Machine-learning estimates for possibly hypothetical materials

With ML-r²SCAN with hybrid band edges, we obtain for amorphous Zr0.6Si0.4O2 on InAlAs2 (remark: a learned potential made the glass; this method failed a lab check) a conduction band offset (CBO, Zr0.6Si0.4O2 relative to InAlAs2) of 1.88 eV.
Calculations on a-SnO2–In2O3–Ga2O3–HfO2 (60.1 mol% SnO2, 20.3 mol% In2O3, 10.5 mol% Ga2O3, 9.2 mol% HfO2) with ML-r²SCAN (remark: a learned potential made the glass) yield a static dielectric constant ε0 of 15.1.